Surrogate-model predictions for materials that may not exist (not simulated directly)

Q: What does ML-DFT-r2SCAN give for Br in Cu at 550 K?
A: The free energy of solute segregation to grain boundaries is -1.14 eV.

Q: What does ML-DFT-PBEsol give for Zr5O2 [No. 15]?
A: The electrical resistivity at 300 K is 96 uOhm cm.

Q: What does ML-RPBE give for Mo2B (211) [No. 140]?
A: The energy of adsorption of CH3 (GGA-RPBE) is 0.08 eV.

Q: What does ML-DFT-HSE06 give for In5GaAl6O18 [No. 162]?
A: The predicted band gap E_g is 4.19 eV.

Task: estimate the ML-r2SCAN with HSE06 band edges result for a F atom occupying a S lattice site in LaCuTeS [No. 14] (Δμ at the growth limit of lowest defect ΔH_f) (remark: further charges may be stable).
Answer: formation energy (E_F = E_g/2) 1.50 eV

Task: estimate the ML-r2SCAN+rVV10 with HSE06 band edges result for RbIO3(11-20) covered by ThNi2(10-11), lattice match 2 (remark: this method failed a lab check).
Answer: electron Schottky barrier 1.25 eV

Q: What does ML-DFT-r2SCAN give for amorphous As64Ta28Mg8 oxynitride with 24% N (remark: a learned potential made the glass)?
A: The E_form is -1.88 eV per atom.

Q: What does ML-r2SCAN+rVV10 give for two-layer Na2Pt(SeH)6 (remark: this method failed a lab check)?
A: The separation energy per unit area is 0.299 J/m².